Li26Ce3Ho2Se18S4 [P1, triclinic] was studied in ML-DFT-r2SCAN, where its electronic permittivity equals 5.33.